1. orthorhombic Tl2CdSnTe4 (space group P21212, orthorhombic), (100) face: an ML model of the study of adsorption in HSE06+D4 (starting from r2SCAN+rVV10's structures) adsorption energy E_ads of CO calculated using HSE06 with the D4 dispersion correction -0.20 eV
2. amorphous La72Co28 oxide: ML-r2SCAN with HSE06's shift (remark: a learned potential made the glass; this method failed a lab check) estimated Tauc optical gap 4.11 eV
3. (Al2O3)0.65(Sc2O3)0.21(La2O3)0.14 glass: ML-r2SCAN+rVV10 (remark: a learned potential made the glass) Young's modulus (Y) 125 GPa
4. monoclinic Sr6Zr6TiVAs4 (space group P21/m, monoclinic): ML-r2SCAN average linear thermal expansivity at room temperature 11.6 10⁻⁶/K